Surrogate-model predictions

Q: What does ML-estimated HSE06 give for S on C's site next to Te on C's site in 4H-SiC (space group P63mc) (remark: shallow levels aren't counted)?
A: The transition level above valence band (+4/+2) is 1.54 eV.

Task: estimate the surrogate HSE06 result for a N interstitial defect paired with a N-for-O substitution in monoclinic HfO2 (remark: shallow levels aren't counted).
Answer: transition level above valence band (-2/-4) 4 eV

Q: What does estimated HSE06 give for a Na interstitial defect paired with a F-for-O substitution in quartz (SiO2) (space group No. 154) (remark: shallow levels aren't counted)?
A: The transition level above valence band (0/-2) is 7.59 eV.

Q: What does ML-predicted HSE06 give for Fe on Al's site next to Mg on Al's site in wurtzite AlN (space group P63mc) (remark: shallow levels aren't counted)?
A: The transition level above valence band (+1/0) is 0.17 eV.

Q: What does ML-HSE06 give for N on C's site next to interstitial Cu in C (space group Fd-3m) (remark: shallow levels aren't counted)?
A: The transition level above valence band (+2/+1) is 0.94 eV.